A fitted model's guesses (not simulated directly).

[ML-r2SCAN+rVV10] Zr0.57Al0.43O1.78 glass (remark: a learned potential made the glass): bond length averaged over all bonds = 2.02 Å
[ML-r2SCAN+rVV10] Hf0.6Al0.3Ba0.1O1.75 glass (remark: a learned potential made the glass): bond length averaged over all bonds = 2.14 Å
[ML-r2SCAN+rVV10] amorphous As3Te87S10 (remark: a learned potential made the glass): bond length averaged over all bonds = 2.77 Å
[ML-r2SCAN+rVV10] amorphous P24Ge30Te39Se7 (remark: a learned potential made the glass): bond length averaged over all bonds = 2.54 Å
[ML-r2SCAN+rVV10] In0.37K0.17Se0.46 glass (remark: a learned potential made the glass): bond length averaged over all bonds = 2.76 Å
[ML-r2SCAN+rVV10] Ca0.75Sr0.25O glass (remark: a learned potential made the glass): bond length averaged over all bonds = 2.44 Å
[ML-r2SCAN+rVV10] Hf0.49Nb0.43Ta0.08O2.25 glass (remark: a learned potential made the glass): bond length averaged over all bonds = 2.04 Å
[ML-r2SCAN+rVV10] hafnium magnesium oxynitride glass (Mg/(Hf+Mg) = 0.37, N/(N+O) = 0.15) (remark: a learned potential made the glass): bond length averaged over all bonds = 2.09 Å
[ML-r2SCAN+rVV10] silicon-boron-carbon-hydrogen glass (9 at.% Si, 36 at.% B, 22 at.% C and 33 at.% H, density 1.457 g/cm³) (remark: a learned potential made the glass): bond length averaged over all bonds = 1.74 Å
[ML-r2SCAN+rVV10] non-crystalline Bi0.69Ge0.09As0.17Sb0.05 (remark: a learned potential made the glass): bond length averaged over all bonds = 2.86 Å
[ML-r2SCAN+rVV10] Zr0.64W0.36O2.36 glass (remark: a learned potential made the glass): bond length averaged over all bonds = 2.04 Å
[ML-r2SCAN+rVV10] La0.7Ti0.13Hf0.09W0.08O1.73 glass (remark: a learned potential made the glass): bond length averaged over all bonds = 2.35 Å
[ML-r2SCAN+rVV10] Si0.84W0.07Al0.06Bi0.03O2.02 glass (remark: a learned potential made the glass): bond length averaged over all bonds = 1.67 Å
[ML-r2SCAN+rVV10] amorphous Sn66Sr19Zn15 oxide (remark: a learned potential made the glass): bond length averaged over all bonds = 2.17 Å
[ML-r2SCAN+rVV10] In0.04As0.11Se0.85 glass (remark: a learned potential made the glass): bond length averaged over all bonds = 2.43 Å
[ML-r2SCAN+rVV10] amorphous Sb43Ta31Se26 (remark: a learned potential made the glass): bond length averaged over all bonds = 2.74 Å
[ML-r2SCAN+rVV10] Ge0.49Te0.19S0.32 glass (remark: a learned potential made the glass): bond length averaged over all bonds = 2.49 Å
[ML-r2SCAN+rVV10] silicon aluminum oxynitride glass (Al/(Si+Al) = 0.12, N/(N+O) = 0.05) (remark: a learned potential made the glass): bond length averaged over all bonds = 1.64 Å
[ML-r2SCAN+rVV10] Sn0.92Ba0.08O1.92 glass (remark: a learned potential made the glass): bond length averaged over all bonds = 2.15 Å
[ML-r2SCAN+rVV10] Ge0.05Se0.33S0.62 glass (remark: a learned potential made the glass): bond length averaged over all bonds = 2.19 Å
[ML-r2SCAN+rVV10] Ti0.41Te0.34S0.25 glass (remark: a learned potential made the glass): bond length averaged over all bonds = 2.61 Å
[ML-r2SCAN+rVV10] silicon-carbon-hydrogen glass (59 at.% Si, 30 at.% C and 11 at.% H, density 2.354 g/cm³) (remark: a learned potential made the glass): bond length averaged over all bonds = 2.06 Å
[ML-r²SCAN] non-crystalline Fe0.59Y0.16B0.25 (remark: a learned potential made the glass): bond length averaged over all bonds = 2.60 Å
[ML-r2SCAN+rVV10] amorphous Zn59Ga29Hf12 oxide (remark: a learned potential made the glass): bond length averaged over all bonds = 1.97 Å
[ML-r2SCAN+rVV10] Hf0.29In0.1Te0.61 glass (remark: a learned potential made the glass): bond length averaged over all bonds = 2.80 Å
[ML-r²SCAN] non-crystalline Co0.53Fe0.19Cu0.14Nb0.14 (remark: a learned potential made the glass): bond length averaged over all bonds = 2.60 Å
[ML-r2SCAN+rVV10] Sn0.52Zr0.37Zn0.07Ga0.04O1.91 glass (remark: a learned potential made the glass): bond length averaged over all bonds = 2.09 Å
[ML-r2SCAN+rVV10] Ta0.66Zr0.34O2.33 glass (remark: a learned potential made the glass): bond length averaged over all bonds = 2.03 Å
[ML-r2SCAN+rVV10] Ti0.28Ge0.24Se0.48 glass (remark: a learned potential made the glass): bond length averaged over all bonds = 2.49 Å
[ML-r2SCAN+rVV10] Si0.44B0.39P0.17O1.89 glass (remark: a learned potential made the glass): bond length averaged over all bonds = 1.52 Å
[ML-r²SCAN] Si0.66P0.34 glass (remark: a learned potential made the glass): bond length averaged over all bonds = 2.40 Å
[ML-r2SCAN+rVV10] amorphous B58N42 at 2.316 g/cm³ (remark: a learned potential made the glass): bond length averaged over all bonds = 1.53 Å